Estimated by a model fitted to DFT

With ML-HSE06, we obtain for a complex of an interstitial manganese atom and an interstitial hydrogen atom in 3C-SiC (remark: shallow levels aren't counted) a charge-state transition level (2+/1+) referenced to the VBM of 0.98 eV. Calculations on a complex of an yttrium dopant on a gallium site and an arsenic dopant on a nitrogen site in hexagonal GaN with estimated HSE06 (remark: shallow levels aren't counted) yield a charge-state transition level (2+/1+) referenced to the VBM of 0.12 eV. Calculations on a complex of a tellurium dopant on an oxygen site and a tin dopant on a gallium site in beta-Ga2O3 with estimated HSE06 (remark: shallow levels aren't counted) yield a charge-state transition level (3+/1+) referenced to the VBM of 1.16 eV. Calculations on Be on In's site next to Zn on In's site in bixbyite In2O3 (Ia-3) with estimated HSE06 (remark: shallow levels aren't counted) yield a charge-state transition level (1+/0) referenced to the VBM of 0.89 eV.